Learned estimates of DFT results for materials that may not exist.

ML-DFT-r2SCAN predicts that Sr$_2$Ag$_3$Au (Cm) has an interband ε2 (3 eV) of 4.7.
ML-DFT-r2SCAN predicts that Ca$_2$Ir$_2$Ga (Immm) has an interband ε2 (3 eV) of 11.
ML-DFT-r2SCAN gives Sr$_5$Au$_3$Al$_{17}$ (I4mm) an interband ε2 (3 eV) of 17.
ML-DFT-r2SCAN gives CuGeSiP$_3$ (Cm) an interband ε2 (3 eV) of 15.
ML-DFT-r2SCAN predicts that Mg$_{10}$ZnIn$_6$ (P$\bar{3}$1m) has an interband ε2 (3 eV) of 6.4.
ML-DFT-r2SCAN gives Ca$_2$Co$_3$Cu (R$\bar{3}$m) an interband ε2 (3 eV) of 10.
ML-DFT-r2SCAN gives HgGe$_4$ (P6$_3$cm) an interband ε2 (3 eV) of 23.
ML-DFT-r2SCAN gives LaRu$_5$B$_2$ (Cm) an interband ε2 (3 eV) of 19.